A fitted model's guesses:

[ML-DFT-r2SCAN] Pd2Cu7Ga3 in I4/mmm: resistivity ρ at 300 K = 8.2 μΩ·cm
[ML-DFT-r2SCAN] Sr5Rh2Sb in I4/mcm: resistivity ρ at 300 K = 87 μΩ·cm
[ML-DFT-r2SCAN] AgBa2Si in R3m: resistivity ρ at 300 K = 75 μΩ·cm
[ML-DFT-r2SCAN] NbPdBa2O6 in Fm-3m: resistivity ρ at 300 K = 32.4 μΩ·cm
[ML-DFT-r2SCAN] PdRuLiSb in P4/nmm: resistivity ρ at 300 K = 13.8 μΩ·cm
[ML-DFT-r2SCAN] Zr3B4 in Immm: resistivity ρ at 300 K = 16.1 μΩ·cm
[ML-DFT-PBEsol] Ti5V3 in P4/mmm: resistivity ρ at 300 K = 75 μΩ·cm
[ML-DFT-r2SCAN] Zr2B2C in P-3: resistivity ρ at 300 K = 11.9 μΩ·cm
[ML-DFT-PBEsol] Pr9Sb5O5 in Im-3m: resistivity ρ at 300 K = 63 μΩ·cm
[ML-DFT-PBEsol] Hf6In2GeB4Pd4 in P4/mmm: resistivity ρ at 300 K = 34.9 μΩ·cm
[ML-PBEsol + spin-orbit coupling] AgPt5Ge in P4/mmm: resistivity ρ at 300 K = 17.2 μΩ·cm
[ML-DFT-PBEsol] Sn5RhBa in Ccce: resistivity ρ at 300 K = 39.6 μΩ·cm